Estimated by a model fitted to DFT

[surrogate r²SCAN+rVV10] Sr3Ti2O7(001) (I4/mmm) covered by Li(100) (Im-3m) (remark: this method failed a lab check: work of separation): work of separation = 1 J/m²
[surrogate r²SCAN+rVV10] P63/mmc Ti(10-11) on I4/mmm Ca4As2O(101) (remark: this method failed a lab check: work of separation): work of separation = 1.8 J/m²
[surrogate r²SCAN+rVV10] LiTl(100) (Pm-3m) covered by MoO2(001) (P42/mnm): work of separation = 1.9 J/m²
[surrogate r²SCAN+rVV10] P63/mmc Hf3Al3C5(0001) on P4/mmm Ba2Nb5O9(001): work of separation = 2.2 J/m²
[surrogate r²SCAN+rVV10] Ti3AlC(100) (Pm-3m) covered by PdTe(10-10) (P63/mmc): work of separation = 2.1 J/m²
[surrogate r²SCAN+rVV10] BeO(11-20) (P63mc) covered by Na2PtO2(001) (Immm): work of separation = 0.6 J/m²
[surrogate r²SCAN+rVV10] Zr(0001) on MgTiO3(0001) (ilmenite structure) (remark: this method failed a lab check: a work of adhesion's change between two substrates): work of separation = 1.9 J/m²
[surrogate r²SCAN+rVV10] Mg2V2O7(001) (P-1) covered by Rb2Se3(110) (Cmc21): work of separation = 0.6 J/m²
[surrogate r²SCAN+rVV10] RuAs2(010) (Pnnm) covered by Sn(110) (I41/amd) (remark: this method failed a lab check: work of separation): work of separation = 1.4 J/m²
[surrogate r²SCAN+rVV10] Ca2Ta2O7(100) (Fd-3m) covered by Nb(100) (Im-3m) (remark: this method failed a lab check: work of separation): work of separation = 1.6 J/m²
[surrogate r²SCAN+rVV10] C(0001) (P63/mmc) covered by InTe(111) (Fm-3m): work of separation = 0.3 J/m²
[surrogate r²SCAN+rVV10] Pm-3m SmRh(100) on F-43m BP(110) (remark: this method failed a lab check: work of separation): work of separation = 3.2 J/m²
[surrogate r²SCAN+rVV10] GaF3(10-14) (R-3c) covered by YGe(010) (Cmcm) (remark: this method failed a lab check: work of separation): work of separation = 2.4 J/m²
[surrogate r²SCAN+rVV10] P21/m MoTe2(001) on P-62m Pd2Si(10-10): work of separation = 1.4 J/m²
[surrogate r²SCAN+rVV10] Nb5Ge3(110) (I4/mcm) covered by TaN(10-10) (P-62m): work of separation = 4.2 J/m²
[surrogate r²SCAN+rVV10] Cd2GeAs4(001) (Pnma) covered by HfZrO4(001) (P-1) [baddeleyite (001)]: work of separation = 0.7 J/m²